Pt4Cu3Se2 in C2/m by ML-r2SCAN -> Fermi-level density of states g(E_F) in the presence of SOC 0.410 per eV per atom
Ba8Ni2Ag in C2/m by ML-r2SCAN -> unscreened Drude plasma frequency ħω_p 1.65 eV
Ni3B7O13F in R3c by ML-r2SCAN shifted to the HSE06 gap -> direct optical absorption onset E_onset at 1 μm⁻¹ 5.12 eV
BaCa2AgF8 in P-1 by ML-r2SCAN -> DOS-weighted average phonon frequency ω_av 222 cm⁻¹
SmYb2O6 in P-31m by ML-r2SCAN -> plasma frequency along the direction where it is lowest 0.76 eV
Ba2Sc2Ge2O in R-3m by ML-r2SCAN -> interband ε_2 at 3 eV 10.5
Hf2Ti4Ga3N3 in C2/c by ML-r2SCAN -> product of resistivity and electron mean free path along the most favourable axis 18.9 ×10⁻¹⁶ Ω m²
Sr9Al5VSn12 in P6322 by ML-r2SCAN -> unscreened Drude plasma frequency ħω_p 1.44 eV
GePd3Au4 in I4/mmm by ML-r2SCAN -> interband ε_2 at 1 eV 40.8
CuK2AsSe2 in Cmc21 by ML-r2SCAN -> hole density-of-states effective mass 3.73 m_0
YbMn2As2 in P-3m1 by ML-r2SCAN -> Fermi-level density of states g(E_F) in the presence of SOC 0.423 per eV per atom
β-ZrNCl by ML-r2SCAN+rVV10 and r2SCAN -> Fröhlich electron-phonon coupling parameter for holes 1.85
Hf2SiGe in P21/m by ML-r2SCAN -> lowest plasmon excitation energy 18.7 eV
YRu2IrC in P4/mmm by ML-r2SCAN -> dip reflectance 43.6 %
P63/mmc Ti2AlN(0001) on Pm-3m PtMg(110) by ML-r2SCAN+rVV10 -> contact potential difference 0.42 eV
CsPbTa6Cl18 in P-31c by ML-r2SCAN shifted to the HSE06 gap -> n_c(589 nm) 2.13